Estimates for ideal, clean interfaces

film of fcc Th(100) on L21 Co2MnAl(100)
functional: ML-estimated r²SCAN+rVV10
interfacial work of separation: 3.51 J/m²

film of marcasite-type NiSb2(010) on cubic AuZn(100)
functional: ML-estimated r²SCAN+rVV10
interfacial work of separation: 1.63 J/m²

Fm-3m NdSe(100) on Fm-3m Th(100)
functional: ML-estimated r²SCAN+rVV10
interfacial work of separation: 1.34 J/m²

film of fcc Cu(110) on rhombohedral LaCuO2(01-12)
functional: ML-estimated r²SCAN+rVV10
remark: this method failed a lab check: work of separation
interfacial work of separation: 1.29 J/m²

CuZn(110) on BaF2(111) (fluorite structure)
functional: ML-estimated r²SCAN+rVV10
remark: this method failed a lab check: a work of adhesion's change between two substrates
interfacial work of separation: 0.43 J/m²

film of orthorhombic Cu2SnTe3(010) on tetragonal W5Si3(101)
functional: ML-estimated r²SCAN+rVV10
interfacial work of separation: 2.02 J/m²

AgMg(110) on W2C(101) (ζ-Fe2N structure)
functional: ML-estimated r²SCAN+rVV10
remark: this method has passed no lab check, and failed one on pairs that react
interfacial work of separation: 2.59 J/m²

film of half-Heusler YPtSb(100) on orthorhombic YF3(010)
functional: ML-estimated r²SCAN+rVV10
interfacial work of separation: 0.59 J/m²

film of rhombohedral PdCoO2(01-15) on orthorhombic Ag2BaSnS4(001)
functional: ML-estimated r²SCAN+rVV10
remark: this method failed a lab check: work of separation
interfacial work of separation: 1.34 J/m²

film of β-TeO3(10-11) on trigonal BeF2(10-10)
functional: ML-estimated r²SCAN+rVV10
interfacial work of separation: 1.29 J/m²

Fm-3m HfB12(110) on Pm-3m TmMg(110)
functional: ML-estimated r²SCAN+rVV10
interfacial work of separation: 4.29 J/m²

I4/mcm Co2B(211) on Fm-3m Rh(111)
functional: ML-estimated r²SCAN+rVV10
interfacial work of separation: 4.99 J/m²

film of hexagonal Mo2GaC(10-10) on rhombohedral GeTe(11-20)
functional: ML-estimated r²SCAN+rVV10
remark: this method failed a lab check: work of separation
interfacial work of separation: 1.16 J/m²

film of bcc Li(110) on orthorhombic RuGa2(001)
functional: ML-estimated r²SCAN+rVV10
remark: this method failed a lab check: work of separation
interfacial work of separation: 2.26 J/m²

film of cubic CoSi(100) on hcp Er(0001)
functional: ML-estimated r²SCAN+rVV10
interfacial work of separation: 3.8 J/m²

film of cubic MgTe2(110) on cubic Li2S(110)
functional: ML-estimated r²SCAN+rVV10
interfacial work of separation: 0.52 J/m²

film of B2 TiRe(111) on hexagonal Tb(10-11)
functional: ML-estimated r²SCAN+rVV10
interfacial work of separation: 3.83 J/m²

Im-3m Nb(100) on P-421m BaS3(001)
functional: ML-estimated r²SCAN+rVV10
remark: this method failed a lab check: work of separation
interfacial work of separation: 3.94 J/m²

C2/m Ta2Te3(20-1) on Pm-3m Ni3Si(100)
functional: ML-estimated r²SCAN+rVV10
interfacial work of separation: 1.75 J/m²

Pnma NdGaO3(001) on Fm-3m CdF2(110)
functional: ML-estimated r²SCAN+rVV10
interfacial work of separation: 1.72 J/m²

film of hexagonal V2AlC(0001) on Mn5Si3-type Y5Si3(0001)
functional: ML-estimated r²SCAN+rVV10
interfacial work of separation: 3.54 J/m²

film of cubic LaMg2(110) on rock-salt ErAs(100)
functional: ML-estimated r²SCAN+rVV10
interfacial work of separation: 1.54 J/m²

film of rhombohedral Al2O3(0001) on rhombohedral RbLuS2(0001)
functional: ML-estimated r²SCAN+rVV10
interfacial work of separation: 0.49 J/m²

film of tetragonal TiAl(110) on monoclinic Ni3Sn4(20-1)
functional: ML-estimated r²SCAN+rVV10
interfacial work of separation: 2.66 J/m²